1. triclinic Li2 Na4 O8 Pb9 Se4 (No. 1): ML-r2SCAN + spin-orbit coupling r2SCAN gap with SOC 1.57 eV
2. orthorhombic Ca2 P2 Zn1 (No. 72): ML-r2SCAN+rVV10 universal elastic anisotropy index 0.42
3. SrYMg6 (Amm2): ML-DFT-r2SCAN imaginary part of the dielectric constant due to interband transitions at 1.25 eV 24.4
4. tetragonal N2 Pa1 Se1 Y1 (No. 107): ML-r2SCAN shifted to the HSE06 gap refractive index in the long-wavelength limit 2.83
5. cubic Co2 La6 O1 Ta1 (No. 225): ML-r2SCAN+rVV10 C12 42 GPa
6. BiPtGe2Te8 (I-4m2): ML-DFT-r2SCAN dip reflectance 53.4 %
7. tetragonal Au4 Ca2 Ge3 Zn1 (No. 115): ML-DFT-r2SCAN rms band velocity at the Fermi level 7.48 ×10⁵ m/s
8. monoclinic In2 Ir1 Pt8 (No. 12): ML-DFT-r2SCAN formation energy E_f calculated with spin–orbit coupling (SOC) -0.19 eV/atom